Crystal; Method; Remark; Work of separation [J/m²]
orthorhombic Ge₂ON₂(100) with a hexagonal TaS₂(0001) overlayer; ML-r2SCAN+rVV10; this method failed a lab check; 0.8